Learned estimates of DFT results for known or invented materials (not simulated directly).

ML-r²SCAN run on MgBa2Se3 (space group Cc) finished: ε_∞ = 4.84
ML-r²SCANh run on MgWO4 (magnesium tungstate) (space group C2/m) finished: ε_∞ = 2.98
ML-HSE run on BiPS3 (space group Cmc2_1) finished: ε_∞ = 8.6
ML-r²SCAN run on Mg5TeSe3S (space group P2_1) finished: r2SCAN high-frequency relative permittivity = 4.31
ML-r²SCANh run on Zn3Ga7Ge3N13 (space group P6_3) finished: ε_∞ = 5.26
ML-HSE run on Ag2FeGaO4 (space group P-3m1) finished: ε_∞ = 5.62
ML-r²SCAN run on Zn2MgSiS4 (space group Pmn2_1) finished: ε_∞ = 5.35
ML-HSE run on RbNaMgP2O7 (space group Cmc21) finished: ε_∞ = 2.22
ML-r²SCAN run on Cs2RbZrCrAg3Bi3 (space group F-43m) finished: ε_∞ = 12.5
ML-HSE run on PbZnO3 (space group R3c) finished: ε_∞ = 5.56
ML-r²SCAN+U and HSE06 run on schafarzikite-type CoSb2O4 finished: ε_∞ = 4.37
ML-r²SCAN+U and HSE06 run on Hf3TiNb4O16 (space group P2_12_12_1) finished: ε_∞ = 5.89
ML-r²SCAN and HSE06 run on CaMnN2 (space group R-3m) finished: ε_∞ = 10.8
ML-r²SCAN run on Ba2MoO5 (space group P1) finished: ε_∞ = 3.48
ML-HSE run on ScAlCo2Bi4O12 (space group P2_1) finished: ε_∞ = 5.86
ML-r²SCAN run on Cu2Ti3Bi2O12 (space group P-1) finished: r2SCAN high-frequency relative permittivity = 8.1
ML-r²SCANh run on Tl2Se3O7 (space group P-1) finished: ε_∞ = 3.70
ML-r²SCAN run on C7H6S4 (space group P21/c) finished: r2SCAN high-frequency relative permittivity = 3.69
ML-r²SCAN and PBEsol run on GdBi2Se4Cl (space group C2/m) finished: ε_∞ = 11.1
ML-r²SCAN run on C30H24CuN6O10S2 (space group P-1) finished: ε_∞ = 3.09
ML-r²SCAN+U and HSE06 run on Zn2MnF6 (space group I4/m) finished: ε_∞ = 2.20
ML-r²SCAN run on Ra4Bi2O9 (space group C2/c) finished: ε_∞ = 4.55
ML-HSE run on Ti3VInGa3S12 (space group P-42m) finished: ε_∞ = 7.27
ML-HSE06, on the structure from r²SCAN+U run on Cd2NiMoO6 (space group I4/m) finished: ε_∞ = 5.51